A fitted model's guesses for known or invented materials:

When PdSb (space group P63/mmc) is calculated with ML-r²SCAN, the K_0 is 116 GPa.

When Mn3Nb3Zn14Mo2 (space group Fmm2) is calculated with ML-r²SCAN, the K_0 is 129 GPa.